According to ML-r2SCAN with HSE06 band edges, a sulfur-for-oxygen substitution in ZnSi₂O₅ [Cmcm] (remark: further charges may be stable) has a trap level E_t − E_v (1+/0) of 1.28 eV. According to ML-r2SCAN, the Nb₃Y₂Ge₄ (011) surface [P2₁/c] has a work function of 3.45 eV. At the ML-r2SCAN with HSE06 band edges level, interstitial oxygen in CH₂N₄O [P4₁2₁2] (remark: further charges may be stable) shows a trap level E_t − E_v (0/1−) of 3.28 eV. According to ML-r2SCAN, Mn₄Lu₅B₁₀ [P4/mmm] has a B_0 of 137 GPa.